{"compound": "GdInO3", "space_group": "P63cm", "method": "ML-r2SCAN", "mean linear thermal expansion at 300 K [ppm/K]": 6.8}
{"compound": "ScGaAs2O8", "space_group": "Cmmm", "method": "ML-r2SCAN, quasi-harmonic to first order", "mean linear thermal expansion at 300 K by r2SCAN [10⁻⁶/K]": 7.1}
{"compound": "strontium palladium silicide (SrPd2Si2)", "space_group": "Fmm2", "method": "ML-r2SCAN", "mean linear thermal expansion at 300 K [ppm/K]": 12.6}
{"compound": "Ge3Au", "space_group": "P63/mmc", "method": "ML-r2SCAN, quasi-harmonic to first order", "mean linear thermal expansion at 300 K by r2SCAN [10⁻⁶/K]": 13.3}
{"compound": "zinc silicide (ZnSi2)", "space_group": "P63/mmc", "method": "ML-r2SCAN, quasi-harmonic to first order", "mean linear thermal expansion at 300 K by r2SCAN [10⁻⁶/K]": 12.3}
{"compound": "zirconium rhodium boride (Zr3RhB4)", "space_group": "Pmmm", "method": "ML-r2SCAN, quasi-harmonic to first order", "mean linear thermal expansion at 300 K by r2SCAN [10⁻⁶/K]": 6.3}
{"compound": "CrTiO2N", "space_group": "Cc", "method": "ML-r2SCAN, quasi-harmonic to first order", "mean linear thermal expansion at 300 K by r2SCAN [10⁻⁶/K]": 5.4}
{"compound": "La4PtAsTe2", "space_group": "P2/m", "method": "ML-r2SCAN, quasi-harmonic to first order", "mean linear thermal expansion at 300 K by r2SCAN [10⁻⁶/K]": 10.6}
{"compound": "B3PdS3", "space_group": "I4/mmm", "method": "ML-r2SCAN, quasi-harmonic to first order", "mean linear thermal expansion at 300 K by r2SCAN [10⁻⁶/K]": 6.9}
{"compound": "TiPd6Cu5", "space_group": "P21/c", "method": "ML-r2SCAN, quasi-harmonic to first order", "mean linear thermal expansion at 300 K by r2SCAN [10⁻⁶/K]": 13.1}
{"compound": "Sr3Ti5Ge4N14", "space_group": "R-3m", "method": "ML-r2SCAN, quasi-harmonic to first order", "mean linear thermal expansion at 300 K by r2SCAN [10⁻⁶/K]": 8.1}
{"compound": "Re2Ga3Si", "space_group": "P4mm", "method": "ML-r2SCAN, quasi-harmonic to first order", "mean linear thermal expansion at 300 K by r2SCAN [10⁻⁶/K]": 8.1}
{"compound": "Rb-Mn-Re compound RbMn3Re", "space_group": "P4/mmm", "method": "ML-r2SCAN", "mean linear thermal expansion at 300 K [ppm/K]": 18.0}
{"compound": "yttrium silver molybdenum oxide (YAgMo2O8)", "space_group": "P-1", "method": "ML-r2SCAN", "mean linear thermal expansion at 300 K [ppm/K]": 9.0}
{"compound": "Mo-Ti compound MoTi2", "space_group": "P63/mmc", "method": "ML-r2SCAN, quasi-harmonic to first order", "mean linear thermal expansion at 300 K by r2SCAN [10⁻⁶/K]": 6.7}
{"compound": "Ag-Nb compound AgNb3", "space_group": "P1", "method": "ML-r2SCAN", "mean linear thermal expansion at 300 K [ppm/K]": 8.6}
{"compound": "chalcopyrite CdSiSb2", "method": "ML-r2SCAN, quasi-harmonic to first order", "mean linear thermal expansion at 300 K by r2SCAN [10⁻⁶/K]": 6.4}
{"compound": "zirconium tantalum oxide (ZrTa3O6)", "space_group": "R-3", "method": "ML-r2SCAN, quasi-harmonic to first order", "mean linear thermal expansion at 300 K by r2SCAN [10⁻⁶/K]": 3.6}
{"compound": "ordered Ge0.5Sn0.5", "space_group": "Pnma", "method": "ML-r2SCAN+rVV10", "mean linear thermal expansion at 300 K [ppm/K]": 8.5}
{"compound": "Hf-Cr-Al compound Hf2CrAl3", "space_group": "R-3m", "method": "ML-r2SCAN, quasi-harmonic to first order", "mean linear thermal expansion at 300 K by r2SCAN [10⁻⁶/K]": 9.0}
{"compound": "calcium lutetium cadmium oxide (CaLu4CdO8)", "space_group": "P-3m1", "method": "ML-r2SCAN+U", "mean linear thermal expansion at 300 K [ppm/K]": 7.2}
{"compound": "Co-Pt compound Co4Pt5", "space_group": "I4/mmm", "method": "ML-r2SCAN, quasi-harmonic to first order", "mean linear thermal expansion at 300 K by r2SCAN [10⁻⁶/K]": 11.0}
{"compound": "Fe-Cr-Ga compound Fe2CrGa", "space_group": "P63/mmc", "method": "ML-r2SCAN, quasi-harmonic to first order", "mean linear thermal expansion at 300 K by r2SCAN [10⁻⁶/K]": 13.3}
{"compound": "ordered HfSn0.125Si0.875", "space_group": "P-1", "method": "ML-r2SCAN, quasi-harmonic to first order", "mean linear thermal expansion at 300 K by r2SCAN [10⁻⁶/K]": 7.9}
{"compound": "YMg2AlPd8", "space_group": "Cmcm", "method": "ML-r2SCAN, quasi-harmonic to first order", "mean linear thermal expansion at 300 K by r2SCAN [10⁻⁶/K]": 13.1}
{"compound": "Sc-Ni-Ru compound Sc3Ni2Ru4", "space_group": "I41/amd", "method": "ML-r2SCAN, quasi-harmonic to first order", "mean linear thermal expansion at 300 K by r2SCAN [10⁻⁶/K]": 8.6}
{"compound": "Ga-Al compound GaAl6", "space_group": "Cmcm", "method": "ML-r2SCAN", "mean linear thermal expansion at 300 K [ppm/K]": 19.4}
{"compound": "Sr3Zn10Cu6S14O2", "space_group": "I41/amd", "method": "ML-r2SCAN", "mean linear thermal expansion at 300 K [ppm/K]": 12.2}
{"compound": "GaFeTeSe6", "space_group": "P-31c", "method": "ML-r2SCAN, quasi-harmonic to first order", "mean linear thermal expansion at 300 K by r2SCAN [10⁻⁶/K]": 17.2}
{"compound": "HfMgGaCo3", "space_group": "P6/mmm", "method": "ML-r2SCAN, quasi-harmonic to first order", "mean linear thermal expansion at 300 K by r2SCAN [10⁻⁶/K]": 11.0}
{"compound": "ytterbium scandium tantalum oxide (Yb2ScTaO6)", "space_group": "P321", "method": "ML-r2SCAN, quasi-harmonic to first order", "mean linear thermal expansion at 300 K by r2SCAN [10⁻⁶/K]": 8.9}
{"compound": "half-Heusler LiZnSb", "method": "ML-r2SCAN+rVV10, quasi-harmonic to first order", "mean linear thermal expansion at 300 K by r2SCAN [10⁻⁶/K]": 18.0}